Estimates from a network trained on simulations for possibly hypothetical materials (not calculations).

1. Sr₂RuIO₆ (space group Pmn2₁, orthorhombic), (010) face, from the bulk band edges: ML-r2SCAN VBM depth below vacuum 4.44 eV
2. FeGeF4 (space group P-1), (001) surface, from the bulk band edges: ML-HSE06 VBM depth below vacuum 5.63 eV
3. lead oxalate (PbC₂O₄) (space group P2₁/c, monoclinic), (011) face, from the bulk band edges: ML-r2SCAN VBM depth below vacuum 6.69 eV
4. Fe₃CuReF₁₈ (space group Fmm2, orthorhombic), (101) face, from the bulk band edges: ML-r2SCAN VBM depth below vacuum 9.33 eV
5. Cs₂Ni₃Se₄ (space group Fmmm, orthorhombic), (011) face, from the bulk band edges: ML-HSE06 VBM depth below vacuum 4.28 eV
6. double perovskite NiMnSc₂O₆, (100) face, from the bulk band edges: ML-r²SCAN+U VBM depth below vacuum 5.94 eV
7. Ga₂ZrO₅ (space group Cmcm, orthorhombic), (001) face, from the bulk band edges: ML-HSE06 VBM depth below vacuum 7.51 eV
8. FeOCl-type hafnium nitride chloride, (001) face, from the bulk band edges: ML-HSE06 VBM depth below vacuum 7.29 eV
9. In₄GeSe₄ (space group Pa3̄, cubic), (110) face, from the bulk band edges: ML-r2SCAN VBM depth below vacuum 5.84 eV
10. Ga4SiC4 (space group Pnc2), (001) surface, from the bulk band edges: ML-HSE06 VBM depth below vacuum 4.51 eV
11. Al₂SiSe (space group P4̄m2, tetragonal), (212) face, from the bulk band edges: ML-HSE06 VBM depth below vacuum 5.39 eV
12. Rb2Mg2Si2O7 (space group P-31m), (10-12) surface, from the bulk band edges: ML-r2SCAN VBM depth below vacuum 5.58 eV
13. Ca₄In₂Te₂S₅ (space group P4/mbm, tetragonal), (001) face, from the bulk band edges: ML-HSE06 VBM depth below vacuum 6.45 eV
14. PbZrSi₂Se₆ (space group P312, trigonal), (112̄3) face, from the bulk band edges: ML-r²SCAN+rVV10 VBM depth below vacuum 5.74 eV
15. TlTbO₂ (space group R3̄m, rhombohedral), (0001) face, from the bulk band edges: ML-r²SCAN+rVV10 (remark: 4f levels left out) VBM depth below vacuum 4.58 eV
16. Ba₄MgGe₂N₆ (space group Fddd, orthorhombic), (011) face, from the bulk band edges: ML-r2SCAN VBM depth below vacuum 2.25 eV